1. ScGa4N5 [Pmn21]: ML-r2SCAN meta-GGA cohesive energy 4.82 eV/atom
2. Sc$_3$Fe$_2$Cu [P4/mmm, no. 123]: ML-r2SCAN meta-GGA cohesive energy 4.27 eV/atom
3. LiMgF$_3$ [Pm$\bar{3}$m, no. 221]: ML-r2SCAN meta-GGA cohesive energy 4.67 eV/atom
4. Pd$_6$ZrAl [I4$_1$/amd, no. 141]: ML-r2SCAN meta-GGA cohesive energy 5.01 eV/atom
5. LaCoCu$_3$Sb$_{13}$Pd$_3$ [Cmcm, no. 63]: ML-r2SCAN meta-GGA cohesive energy 3.41 eV/atom
6. Nb3CrMn2 [P4/mmm]: ML-r2SCAN meta-GGA cohesive energy 4.74 eV/atom
7. YFe$_3$GaB [P6/mmm, no. 191]: ML-r2SCAN meta-GGA cohesive energy 4.81 eV/atom
8. Ta$_9$In$_2$Ni$_6$W$_3$ [P2/m, no. 10]: ML-r2SCAN+rVV10 cohesive energy 6.88 eV/atom
9. Cu$_4$Be [P4/mmm, no. 123]: ML-r2SCAN meta-GGA cohesive energy 3.89 eV/atom
10. Co3IrTe8 [C2/m]: ML-r2SCAN+rVV10 cohesive energy 3.75 eV/atom
11. NaSiNi$_{31}$Pt [P$\bar{1}$, no. 2]: ML-r2SCAN meta-GGA cohesive energy 4.58 eV/atom
12. Pr$_2$CoAs$_3$ [P2$_1$/m, no. 11]: ML-r2SCAN+rVV10 cohesive energy 4.94 eV/atom